ML estimates (not calculations):

With ML-HSE06, we obtain for the P_O defect in Ca13Nb3Si8O36 (P1, no. 1) (remark: further charges may be stable) a (0/-1) CTL above the VBM of 0.94 eV.